Machine-learning estimates for real and hypothetical materials (not first-principles results):

When amorphous Sb54Mg35Ti11 oxynitride with 6% N is calculated with an ML model of a learned potential, the density is 4.48 g cm⁻³.